Machine-learning estimates for possibly hypothetical materials (not simulated directly):

[ML-r²SCAN+rVV10] Hf2PdC6O15 in P21: CBM effective mass = 14.7 m_e
[ML-r2SCAN] orthorhombic Pd4CoTi5 in Pmm2, #25: estimated bandgap = 0.00 eV
[ML-r²SCAN+rVV10] BL Nb3SnSe8 (remark: this method failed a lab check): reversible work of separation per unit interface area = 0.343 J/m^2
[ML-r²SCAN+rVV10] amorphous Ge46Zr44Fe10 oxide (remark: a learned potential made the glass): formation energy E_f = -2.62 eV atom⁻¹